crystal; symmetry; functional; estimated E_gap [eV]
CsAcO2; P6_3/mmc; ML-HSE06 hybrid DFT; 3.86